ML-r2SCAN gives a (001)-oriented surface of ZrSc₄N₂ (Cmc2₁) a surface energy of 1.54 J/m².
ML-r2SCAN predicts that a (110)-oriented surface of MnMo₃B₃ (Cmcm) has a surface energy of 3.37 J/m².
ML-r2SCAN predicts that a (21̄1̄2)-oriented surface of AuRh₃RuEr (P3̄1m) has a surface energy of 1.84 J/m².
ML-r²SCAN+rVV10 predicts that a (101)-oriented surface of Ni₂TaZr₃Se₇S₃ (Cm) has a surface energy of 0.45 J/m².
ML-r²SCAN+rVV10 predicts that a (110)-oriented surface of Co₆Zr₂B (Fm3̄m) has a surface energy of 2.95 J/m².
ML-r2SCAN gives a (101̄1)-oriented surface of MnFrH₃ (R3̄m) a surface energy of 0.25 J/m².
ML-r2SCAN gives a (113)-oriented surface of Ru₆Al₈Hf₃S₃O₂ (Pnna) a surface energy of 1.40 J/m².
ML-r2SCAN gives the (320) surface of Li3GaGeO5 (Pna21) a surface energy of 1.10 J/m².